These calculated values have been blurred a little, so none is exact.

We consider substitutional As on Si site 4 of plane 4, with 4 Si nearest neighbors, in sample 9 of an amorphous Ti₀.₅₀Si₀.₅₀ contact to Si, for which the approximate r²SCAN (VASP, relaxed, k points: 4) shift of the electron barrier is -0.33 eV.
For reference, the approximate HSE06 hybrid DFT migration barrier (within the (0 0 1) plane) for diffusion of O-site C via O vacancies in rhombohedral LiTaO₃ (R3c, charge state 0) (remark: The lowest form's or the saddle's largest moves, in the smaller cell and then in HSE06, add up to over 0.8 Å, so HSE06's value is less sure) is about 2.40 eV.
For the interface between AlSi and amorphous Al₂O₃ (remark: a learned potential made the glass; doubtful), the hole barrier expected from approximate r²SCAN with HSE06 band edges is 4.4 eV.
The approximate HSE06 hybrid DFT data give the binding energy (positive if they attract) (between neutral defects) for N_O-C_Al in alpha-Al₂O₃ as about 5.33 eV.
The short answer is that the approximate r²SCAN+rVV10 with HSE06 band edges conduction offset (film less substrate) for CuBS₂(101) on ferroelectric orthorhombic HfO₂(100) is about -0.32 eV.
Result for N in place of P at the interface of In0.5Al0.5P on In0.5Ga0.5P(001) (1.55×10¹⁴ per cm²), approximate r2SCAN meta-GGA level, segregation energy (from the interior of In0.5Al0.5P): 0.00 eV.
Applied to Y_Hf-Nb_Hf in m-HfO₂, approximate PBE0 gives the transition level above valence band (+1/0) as 0.69 eV.
The approximate PBE0 value of the binding energy (positive if they attract) (Zn_Ga(-1) + v_Ga(-3) → Zn_Ga–v_Ga(-4)) for Zn on Ga's site next to a vacancy of Ga in InGaZnO4 (P2/m, an ordered alloy) (remark: Zn_Ga–v_Ga(-4) may not be converged; v_Ga can rearrange into a lower defect) is -1.4 eV.
Entry for Hf₂Au on top of CdS(101̄0) (remark: this method failed its lab check): approximate r²SCAN with HSE06 band edges electron barrier = about 0.29 eV.
